Estimated by a model fitted to DFT

diamond cubic Si [Fd-3m], single Pd atom replacing Si paired with C substituting for Si at nearest-neighbour distance by estimated HSE06 → energy gain upon C_Si(0) + Pd_Si(0) → C_Si–Pd_Si(0) 0.62 eV
wurtzite AlN, single Zr atom replacing Al with the Sc_Al substitutional defect as its nearest neighbour by ML-estimated HSE06 → neutral-state association energy 0.35 eV
cubic diamond (C), Al_C-Sr_C pair by ML-HSE06 → stabilization energy of the pair in Al_C(-1) + Sr_C(0) → Al_C–Sr_C(-1) 3.61 eV
cubic BN, sodium in place of one boron atom next to titanium replacing a boron atom by ML-predicted HSE06 → binding energy for E_F pinned at mid-gap 1.98 eV